compound, space group, case, functional, remark, result
Au, Fm-3m, dilute Bi solute, ML-r²SCAN, -, heat of solution with respect to the pure elemental solute 0.75 eV
DyAl3Ge3, R-3, (10-11) surface, ML-r²SCAN, -, work function Φ 4.08 eV
NaSrNbO4, P21/c, -, ML-HSE, -, estimated E_gap 5.26 eV
melt-quenched amorphous 95Al2O3–5Bi2O3 (mol%), -, -, ML-r2SCAN+rVV10, a learned potential made the glass, E_form -3.14 eV per atom
Sr2Pd3Bi5, "Ibam, #72", -, ML-r2SCAN+rVV10, -, bulk elastic modulus 65 GPa
Ni2RhPt5, "Pbam, #55", "one rhodium and one platinum atom with their lattice sites swapped, charge: 0", ML-r²SCAN, -, energy cost of swapping two nearby atoms 0.09 eV
melt-quenched amorphous In26Ge33Te41, -, -, ML-r2SCAN+rVV10, a learned potential made the glass, material density 5.77 g cm⁻³
GeSe (001)/MgPSe3 (0001) stack, -, -, ML-r2SCAN+rVV10 with HSE06 band edges, -, VBO (GeSe relative to MgPSe3) 1.74 eV
TiSbTe4, P2/c, (001) surface, ML-r²SCAN, -, meta-GGA (r2SCAN) adsorption energy for *O 1.38 eV
CaGe5(P2Se6)3, "Pc, #7", (010) surface, ML-r2SCAN+rVV10, -, IP 5.70 eV
"Mo3Os on a-HfO2, with 4.5 O/nm² at the interface", -, -, ML-r²SCAN, a learned potential made the glass, unrelaxed W_sep 3.16 J m⁻²
V8CoSi9As6, "Cm, #8", (001) surface, ML-RPBE, -, DFT-RPBE CO adsorption energy -1.15 eV
amorphous Sb85Sr15 oxide, -, -, ML-r²SCAN, a learned potential made the glass, estimated energy gap including band tails 2.53 eV
ScTi2As2, "C2/m, #12", (11-1) surface, ML-r²SCAN, -, work function Φ 3.50 eV
K3NaNp2Te6, C2/m, "neutral K vacancy, K-rich", ML-r²SCAN, -, formation enthalpy 3.19 eV
PtGe2, "Pa-3, #205", (100) surface, ML-r2SCAN+rVV10, -, work function Φ 4.66 eV
Ba2CaUO6, "P21/c, #14", (010) surface, ML-r²SCAN, -, surface energy σ 1.01 J m⁻²
"Al0.9375Ga0.0625As0.875P0.125/AlAs, coherently strained to (001)-oriented GaAs", -, -, ML-HSE06+SOC, this method failed a lab check, CBO (AlAs relative to Al0.9375Ga0.0625As0.875P0.125) 0.02 eV
a-Co49Zr26P25, -, -, ML-r²SCAN, a learned potential made the glass; the modulus is about 15% above a fully relaxed glass's, elastic modulus 161 GPa
Ag2Sb2S5, "P-1, #2", "(1-10) surface, from the bulk band edges", ML-r2SCAN+rVV10, -, IP 5.35 eV
BaBON, P21/c, -, ML-r²SCAN, without LO-TO splitting, maximum zone-center phonon frequency (no LO-TO splitting) 1415 1/cm
Na2Hg2SeO6, P1, -, ML-r²SCAN, -, rigidity modulus 18.4 GPa
melt-quenched amorphous 92HfO2–8WO3 (mol%), -, -, ML-r2SCAN with HSE06's shift, a learned potential made the glass; this method failed a lab check, estimated E_g (Tauc) 4.39 eV
KLiZnGeP4, I-4, "P vacancy, in the growth that favours it most", ML-r2SCAN with HSE06 band edges, further charges may be stable, formation energy ΔE_f with the Fermi level at the center of the bandgap 1.57 eV